# Neural-network predictions (not calculations)

We ran ML-r²SCAN on non-crystalline SiO2–Y2O3–Al2O3 (75 mol% SiO2, 14.4 mol% Y2O3, 10.6 mol% Al2O3) (remark: a learned potential made the glass) and found that its per-atom formation energy is -3.15 eV/atom.

When non-crystalline Sr0.58Si0.42O1.02N0.27 is calculated with ML-r²SCAN (remark: a learned potential made the glass), the per-atom formation energy is -2.74 eV/atom.

When amorphous As43Ga9S42Sb6 is calculated with ML-r2SCAN+D3 (remark: a learned potential made the glass), the per-atom formation energy is -0.15 eV/atom.

We ran ML-r2SCAN+D3 on non-crystalline Se71Ge15Si14 (remark: a learned potential made the glass) and found that its per-atom formation energy is -0.24 eV/atom.

We ran ML-r2SCAN+D3 on non-crystalline Se61As33Si6 (remark: a learned potential made the glass) and found that its per-atom formation energy is -0.09 eV/atom.

We ran ML-r²SCAN on amorphous Sr48Si26Mg20Ti6 oxide (remark: a learned potential made the glass) and found that its per-atom formation energy is -3.15 eV/atom.

When non-crystalline Te62Cd32Sb6 is calculated with ML-r2SCAN+D3 (remark: a learned potential made the glass), the per-atom formation energy is -0.33 eV/atom.

When non-crystalline S69Ge24Ga7 is calculated with ML-r2SCAN+D3 (remark: a learned potential made the glass), the per-atom formation energy is -0.29 eV/atom.